Sr3Y3Ge2NbO14 [P321] was studied in ML-DFT (r2SCAN), where its ε(0) equals 19.
Within ML-r2SCAN, quasi-harmonic to first order, HfCu3Si2 [P63/mmc] is found to have a r2SCAN-calculated average linear thermal expansivity at T = 300 K of 12 ppm/K.
Within ML-r2SCAN with HSE06 band edges, Cr on Si's site in Cu2MgSiSeS3 [Cm] (in the growth that favours it most) (remark: further charges may be stable) is found to have a formation energy with the Fermi level at midgap of 1.2 eV.
Within ML-hybrid DFT (HSE06), Pb2P2O7 [C2/m] is found to have a clamped-ion dielectric permittivity ε(∞) of 3.4.
N on S's site in LiGa3AgRhS7 [P42/mmc] (in the growth that favours it most) was studied in ML-r2SCAN with HSE06 band edges (remark: further charges may be stable), where its formation energy with the Fermi level at midgap equals 2.6 eV.
Within ML-DFT (r2SCAN), Ga4Fe6Ir3Pt3 [R3m] is found to have a formation energy per atom of -0.3 eV/atom.
melt-quenched amorphous Zr0.58Si0.23Ti0.19O0.8N0.8 was studied in ML-r2SCAN+rVV10 (remark: a learned potential made the glass), where its mass density equals 4.8 g/cm^3.
PdGa on InGaAs2(110) was studied in ML-DFT (r2SCAN), where its energy per unit interface area equals 0.9 J m-2.
amorphous Al77Hf23 oxide was studied in ML-r2SCAN+rVV10 (remark: a learned potential made the glass), where its elastic modulus equals 158 GPa.
Within ML-r2SCAN+U, InCrO3 [P21/c] is found to have a bulk modulus of 204 GPa.
Cu2ZnSiTe2S2 [P1] was studied in ML-DFT (r2SCAN), where its high-frequency dielectric constant ε∞ (r2SCAN) equals 9.
Bi2WO5 [Cm] was studied in ML-DFT (r2SCAN), where its formation energy per atom equals -1.7 eV/atom.
Within ML-r2SCAN+rVV10 with HSE06 band edges, an orthorhombic KAs(001)/cubic silver oxide (110) stack is found to have a hole barrier from KAs into Ag2O of 0.7 eV.
Within ML-r2SCAN+U+rVV10, TiP2O7 (1 0 -1) [C2/c] is found to have a VBM depth below vacuum of 8.7 eV.
the cubic hafnium nitride (100)/cubic calcium oxide (100) contact was studied in ML-r2SCAN+rVV10 with HSE06 band edges (remark: this method failed a lab check), where its n-type SBH equals 0.7 eV.
Within ML-r2SCAN+rVV10 with HSE06 band edges, Sb(0001) on ScPO4(100) (zircon structure) is found to have an n-type SBH of 2.1 eV.
Within ML-DFT (r2SCAN), Sc2Hf3Zr [C2/c] is found to have a direction-averaged coefficient of linear thermal expansion (CLTE) at 300 K of 8 ppm/K.
Within ML-DFT (r2SCAN), KNaMoO4 [Cc] is found to have an average electron effective mass of 7 m₀.
Li2SiPo3 (1 0 0) [Cmc21] was studied in ML-r2SCAN+rVV10, where its VBM depth below vacuum equals 5.0 eV.
Li2PbO3 (1 0 0) [C2/m] (from the bulk band edges) was studied in ML-DFT (r2SCAN), where its VBM depth below vacuum equals 6.3 eV.
Within ML-hybrid DFT (HSE06), Ba4OCl6 (11-20) [P63mc] (from the bulk band edges) is found to have a VBM depth below vacuum of 6.9 eV.
A neutral germanium monovacancy in Ba3Ge4 [Immm] (Ge-rich growth conditions) was studied in ML-DFT (r2SCAN), where its ΔEf equals 1.0 eV.
Within an ML model of the study of a defect (r2SCAN+rVV10, against HSE06's band edges), interstitial Zn in PbSe [Fm-3m] (remark: further charges may be stable) is found to have a defect formation enthalpy at mid-gap EF under the growth conditions most favourable to the defect of 1.2 eV.
AgAl5O8 [P-42m] was studied in ML-r2SCAN and r2SCAN+rVV10, where its ε(0) equals 8.
Within ML-DFT (r2SCAN), the (103) surface of Sc4Fe3Os [P4/mmm] is found to have an E_vac − EF of 3.5 eV.
Within ML-DFT (r2SCAN), Pt2ON2 [I4/mmm] is found to have a direction-averaged coefficient of linear thermal expansion (CLTE) at 300 K of 3 ppm/K.
Within ML-DFT (r2SCAN), W5AuSn [Pm] is found to have an estimated Eg of 0.0 eV.
LaAuZnGa2 [I-4m2] was studied in ML-DFT (r2SCAN), where its bulk modulus equals 90 GPa.
melt-quenched amorphous 77Ta2O5·10.6TiO2·12.4HfO2 was studied in ML-r2SCAN with HSE06's shift (remark: a learned potential made the glass; this method failed a lab check), where its estimated Tauc gap equals 4.6 eV.
Within ML-r2SCAN+rVV10 with HSE06 band edges, Ir(001) on KMgF3(110) (cubic perovskite structure) is found to have an n-type SBH of 4.1 eV.
Within ML-hybrid DFT (HSE06), Mg3(PoO3)2Br2 [C2/m] is found to have an estimated Eg of 4.0 eV.
Within ML-r2SCAN with HSE06 band edges, the Ta5B6/SiGe(001) metal-semiconductor junction (remark: this method failed a lab check) is found to have an n-type SBH of 0.7 eV.